Machine-learning estimates, not calculations

{"compound": "P-6m2 GaSe(0001) on I4/mmm Tb2O2Te(101)", "method": "ML-r2SCAN+rVV10", "interface separation energy [J m-2]": 0.42}